Task: estimate the ML-DFT-r2SCAN result for the (10-14) surface of RhAuSe2 (No. 166).
Answer: E_vac − E_VBM 5.3 eV

Task: estimate the ML-r2SCAN+rVV10 result for GaAg3P2 (No. 72).
Answer: E_form 0.0 eV atom⁻¹

Q: What does ML-DFT-HSE06 give for AlAsP (No. 160)?
A: The ε∞ is 8.

Q: What does ML-DFT-r2SCAN give for HfGe2Pd6 (Cm)?
A: The intrinsic resistivity at 300 K is 36 μΩ·cm.

Task: estimate the ML-r2SCAN+rVV10 with HSE06 band edges result for P42/mnm MnO2(110) on R-3m Bi2Te2Se(0001).
Answer: valence band offset Ev(MnO2) − Ev(Bi2Te2Se) -1.5 eV

Q: What does ML-r2SCAN+rVV10 give for a film of tetragonal MnPt (101) on tetragonal RuO2 (101) (remark: this method failed a lab check)?
A: The ideal work of separation is 2.7 J/m^2.

Q: What does ML-r2SCAN+rVV10 give for K(110) on Ti-ended Ti3AlC2(0001) (312 MAX structure) (remark: this method failed a lab check)?
A: The ideal work of separation is 1.1 J/m^2.

Task: estimate the ML-r2SCAN+rVV10 with HSE06 band edges result for a Rh (111) contact to WSSe monolayer (Se side down) (remark: this method failed a lab check).
Answer: φBn 1.1 eV